Estimates, from a fitted model

# ML-estimated lattice constant c [Å]; ML-estimated volume per atom V₀ [Å³]
R-3 MgMnF6 14.90 11.96
Nd2TeSe2 (No. 164) 11.08 30.3
LiHoS2 (No. 166) 18.66 20.4
Lu0.4Dy0.6PO4 (No. 141) 6.37 11.90
BaAl2B2Se7 (No. 155) 15.12 25.2
P4122 Sr2P0.8Sb0.2H4F13 9.78 12.07
LaNi1.7P0.4As1.6 (No. 139) 11.24 17.29
CFe0.6Mg0.3724Mn0.02O3Zn0.0076 (No. 167) 17.34 9.73
I-4m2 K5Pt4Sn5H4S17N 8.94 23.7
MgPtF6 (No. 148) 13.89 12.27
R3c BaGeB2O6 15.79 11.75
Nd2Mg2GeO7 (No. 113) 5.53 12.50
LiPr(MoO4)2 (No. 88) 12.03 13.26
TlH4NBr4 (No. 88) 10.00 21.5
Lu2CoGe8 (No. 123) 8.37 18.25
NdOBr0.81I0.19 (No. 129) 9.25 21.7
P4/mmm CaAgSb2 9.18 25.6
Ca3HWC3 (No. 176) 7.01 15.95
K4Rb2Ni2O5 (No. 136) 9.42 20.4
GaGeY (No. 109) 9.98 20.4
I41/acd InGa8Ir4 14.72 16.26
Li3La0.94Ho0.06As2 (No. 164) 7.85 19.03
K4CdN2 (No. 166) 25.65 26.5
SmTlS2 (No. 166) 23.75 26.7
Cr5O6 (No. 163) 8.37 10.08
SrSiH2O4 (No. 144) 7.05 10.96
P-3m1 HfCu0.153Tl0.027Se2 11.81 24.0
Ca0.61La0.39Fe0.702Pd0.298As2 (No. 139) 12.73 20.4
TiPdAl (No. 189) 4.547 15.48
ZnPd5Se (No. 123) 7.04 15.35
Cs3Sb2Br3.08I5.92 (No. 164) 9.89 43.3
Y6Sb2Os (No. 189) 4.740 26.9